amorphous Hf0.57Ta0.24Nb0.19O2.215 | ML-r²SCAN with HSE06's shift (remark: a learned potential made the glass; this method failed a lab check) | estimated Tauc gap 4.45 eV
amorphous Zr0.93Ba0.07O1.93 | ML-r²SCAN with HSE06's shift (remark: a learned potential made the glass; this method failed a lab check) | estimated Tauc gap 5.12 eV